Machine-learning estimates, not calculations

With ML-estimated r2SCAN+rVV10, we obtain for P63/mmc Co(0001) on Fm-3m TiC(100) a work of separation of 3.47 J/m2.
Calculations on I4/mmm OsAl2(110) on P63/mmc SrAgP(10-10) with ML-estimated r2SCAN+rVV10 yield a work of separation of 1.4 J/m2.
With ML-estimated r2SCAN+rVV10, we obtain for Pm-3n Mo3Ga(110) on Pm-3m ScPd3(110) a work of separation of 4.5 J/m2.
Calculations on CrO₂(110)/Au(110) with ML-estimated r2SCAN+rVV10 yield a work of separation of 1.34 J/m2.
With ML-estimated r2SCAN+rVV10, we obtain for KMgF₃(110)/Ge(110) a work of separation of 0.7 J/m2.
Calculations on Hf₅Ge₃(101̄1)/YPt₃(110) with ML-estimated r2SCAN+rVV10 yield a work of separation of 4.76 J/m2.
With ML-estimated r2SCAN+rVV10, we obtain for FeAl₃Si₂(100)/LiO(101̄0) (remark: this method failed a lab check: work of separation) a work of separation of 0.95 J/m2.
With ML-estimated r2SCAN+rVV10, we obtain for NbAu₂(101̄1)/CaO(100) (remark: this method failed a lab check: work of separation) a work of separation of 1.15 J/m2.